compound  symmetry  case  functional  remark  result
CsKVSe3  C2/m  -  ML-r2SCAN+rVV10  -  hole effective mass mp* 7 m0
Cu8Cd3PdSr4Te8Se8  Imm2  -  ML-r2SCAN+rVV10  -  bulk modulus B0 53 GPa
InAsSe  P213  -  ML-HSE06  -  estimated bandgap 0.4 eV
Al0.625Ga0.375As0.8125Sb0.1875/Cd0.5Mg0.5S0.3125Se0.3125Te0.375 heterostructure grown on Al0.5Ga0.5As(001)  -  -  ML-HSE06 + SOC  this method failed a lab check  conduction band offset of the second layer with respect to the first layer -0.5 eV
Fm-3m Pt (111)/Pnma BaBr2 (001) interface  -  -  ML-r2SCAN+rVV10  this method failed a lab check  ideal work of separation 0.8 J/m²
Pnnm PtO2 (100) covered by P63/m Ti3Se4 (10-10)  -  -  ML-r2SCAN+rVV10 with HSE06 band edges  this method failed a lab check  electron injection barrier 0.9 eV
MgFeP4O12  C2/c  -  ML-r2SCAN+U  without LO-TO splitting  ω_max(Γ) 1329 cm⁻¹
Y4In5Au8S3  Pm  (001) surface  ML-r2SCAN  -  surface formation energy 0.7 J/m²
amorphous Nb28Ga13Ge40Se19 (at.%)  -  -  ML-r2SCAN with HSE06's shift  a learned potential made the glass; this method failed a lab check  estimated optical band gap Eg from the Tauc plot 1.7 eV
dititanium carbide  I41/amd  -  ML-r2SCAN  -  orientation-averaged linear expansion coefficient α(300 K) 5 ×10⁻⁶ K⁻¹
LaSn3 deposited on AlGaAs2 (001)  -  -  ML-r2SCAN  -  interface energy 0.1 J/m²
Sr7Ga16CrTe16O16  P2  -  ML-HSEsol  -  estimated bandgap 1.9 eV
BaMgScMn  C2/m  (22-1) face  ML-r2SCAN  -  surface formation energy 0.6 J/m²
WB2 deposited on ZnTe (001)  -  -  ML-r2SCAN  -  interface energy 1.9 J/m²
Co3CuIn4  Im-3m  (211) face  ML-r2SCAN  -  work function Φ 4.4 eV
Hf7Ta2HgGa2C6Bi2  R-3m  -  ML-HSE06  -  estimated bandgap 0.0 eV